Estimates, from a fitted model

Columns: ML-estimated work function [electron volts]; ML-estimated thermal conductivity [W/(cm K)]; ML-estimated modulus of compression [GPa]; ML-estimated melting point T_m [K]; ML-estimated average volume per atom [Å^3]
indium telluride chloride: 5.0 0.0108 21.2 814 32
Zn6Tb: 4.3 0.297 82 1175 16.9
Mn3ZrRb2S6: 3.7 0.0125 31.8 1473 25
Ni0.39Zn0.61O: 5.1 0.068 177 1805 9.8
Si0.04Ge0.96: 4.8 0.155 75 994 23
W0.9Se0.1: 4.5 0.181 278 2820 16.0
ZrS0.72Se1.28: 5.3 0.058 37.0 1548 24
CuSbP2Se6: 5.2 0.0151 29.9 738 25
Ti1.22Fe0.78O3: 4.3 0.0339 158 1739 11.1
Fm-3m Cs3P: 1.6 0.0050 14.2 763 43
Zr0.98Hf0.02Ge2: 4.3 0.156 117 1670 18.1
SmLiSi: 2.9 0.0298 63 1570 21
KFeAs: 2.2 0.0498 35.2 1170 23
Pr0.5Zr0.5: 3.1 0.115 48.0 1423 29
P4/mbm SnLa2Ge2: 3.4 0.073 63 1416 26
SnGeS: 4.6 0.057 42.2 816 23